Learned estimates of DFT results for real and hypothetical materials (not calculations).

Zn2Nb (Cmcm, no. 63) was studied in ML-r2SCAN meta-GGA, where its imaginary dielectric function ε_2 (interband only) at 0.75 eV equals 38.5.